Machine-learning estimates, not calculations

## P21/c Co2Al9(001) on I41md NbAs(101)
ML-predicted r2SCAN+rVV10 results
interface separation energy: 2.85 J/m^2

## C49-structured TiSi2(010) covered by Zr(0001)
ML-predicted r2SCAN+rVV10 results
remark: this method has passed no lab check, and failed one on pairs that react
work of interfacial separation per unit area: 3.82 J/m^2

## Ta2Ni(211)/CdCl2(0001)
ML-predicted r2SCAN+rVV10 results
remark: this method failed a lab check: work of separation
interface separation energy: 1.05 J/m^2

## Ge(110)/FeSe2(010)
ML-predicted r2SCAN+rVV10 results
interface separation energy: 1.19 J/m^2

## Bi3Se4(0001)/TaGe2(10-11)
ML-predicted r2SCAN+rVV10 results
interface separation energy: 1.07 J/m^2

## Ti2InN(0001)/V3Sb(111)
ML-predicted r2SCAN+rVV10 results
interface separation energy: 4.17 J/m^2

## TeO2(110)/CdCl2(0001)
ML-predicted r2SCAN+rVV10 results
interface separation energy: 0.2 J/m^2

## ZrMo2(110)/TiIr3(110)
ML-predicted r2SCAN+rVV10 results
interface separation energy: 6.37 J/m^2